Approximate values from a learned model for possibly hypothetical materials (not first-principles results).

| formula | symmetry | system | theory | remark | result |
|---|---|---|---|---|---|
| α-Ba2ZrF8 | - | - | ML-r²SCAN | - | electron effective mass 18.0 m_e |
| BaMn2O4 | Pbcm | - | ML-r²SCAN | - | static dielectric constant 14.1 |
| BeGa2Te4 | I-4, tetragonal | at 300 K | ML-r2SCAN+rVV10 | - | isotopically pure lattice thermal conductivity 8.1 W/(m K) |
| Pnma lanthanum indate (100) on top of I4/mmm tin(IV) fluoride (001) | - | - | ML-r2SCAN+rVV10 | this method failed a lab check | work of separation 0.83 J/m² |